Estimated by a model fitted to DFT

Formula & Space group & Case & Functional & Remark & Result \\
\hline
rutile TiO2 & - & nearest-neighbor pair of W on the Ti site and Na on the Ti site & ML-predicted HSE06 & shallow levels aren't counted & transition level above valence band (-2/-3) 3.34 eV \\
wurtzite AlN & - & first-neighbour pair formed by C substituting for Al and the Cr interstitial & estimated HSE06 & shallow levels aren't counted & transition level below conduction band (+1/0) 2.11 eV \\
rutile SnO2 & - & Zn_Sn-Fe_i pair & surrogate HSE06 & - & complex binding energy, Zn_Sn(-1) + Fe_i(+2) → Zn_Sn–Fe_i(+1) 3.2 eV \\
HfZrO4 & - & interstitially diffusing N, q = +5, ordered ferroelectric & ML-predicted r2SCAN & - & hopping barrier for long-range diffusion 1.17 eV \\
ZnTe & F-43m & Nb on Zn's site next to Si on Zn's site & ML-HSE06 & shallow levels aren't counted & transition level above valence band (+1/0) 1.37 eV \\
monoclinic HfO2 & - & complex of N replacing an O atom and a K interstitial & surrogate HSE06 & - & Fermi-level-dependent binding energy at mid-gap 0.37 eV \\
zinc-blende GaAs & - & molybdenum at a gallium site next to interstitial nickel & surrogate HSE06 & shallow levels aren't counted & CBM-referenced depth of ε(+2/+1) 1.21 eV \\
zinc-blende ZnS & F-43m & S vacancy and Sn occupying one Zn site side by side & surrogate HSE06 & - & binding energy with the Fermi level at mid-gap 1.52 eV \\